Be3As2O6 (Pbam), (100) surface
functional: ML-r2SCAN
surface energy per unit area: 0.44 J/m^2

Pt3PbSb2 (Cmcm), (010) surface
functional: ML-r2SCAN
surface energy per unit area: 0.66 J/m^2

(30-31) NaRh6Si4 surface (P-6m2, No. 187)
functional: ML-r2SCAN
surface energy per unit area: 1.94 J/m^2

Rb16Hg7PdF32 (P4/mmm), (201) surface
functional: ML-r2SCAN
surface energy per unit area: 0.25 J/m^2